Estimates from a network trained on simulations

We ran ML-r2SCAN and r2SCAN+rVV10 on tetragonal Rb<sub>2</sub>HfBrCl<sub>5</sub> in I4mm, tetragonal and found that its n is 1.72.
When F-43m LiZnN(100) on I41/amd TiO2(112) is calculated with ML-r2SCAN+rVV10 with HSE06 band edges, the conduction band offset E<sub>c</sub>(LiZnN) − E<sub>c</sub>(TiO<sub>2</sub>) is 0.98 eV.
When monoclinic Na<sub>2</sub>LiVGa<sub>2</sub>O<sub>8</sub> in P2/c, monoclinic is calculated with ML-r2SCAN+U, the estimated volume deformation potential of the band gap a<sub>V</sub> is 0.33 eV.
When P2SnBi3 in P21/m is calculated with ML-r2SCAN+rVV10, the intensity reflection coefficient at 633 nm is 62.5 %.
When Ba3Ca4IClF12 in P-6 is calculated with ML-r²SCAN, the net magnetic moment μ is 0.000 μB/atom.
When orthorhombic InNbF<sub>5</sub> in Imma, orthorhombic is calculated with ML-r²SCAN, the cohesive energy (E<sub>coh</sub>) is 4.77 eV per atom.
When hexagonal TaCu<sub>2</sub> in P6/mmm, hexagonal is calculated with ML-r²SCAN, the cell volume per atom is 13.5 Å3/atom.
We ran ML-r²SCAN on hexagonal Ag<sub>3</sub>SnCu<sub>5</sub> in P-62m, hexagonal and found that its ε″(633 nm) is 11.4.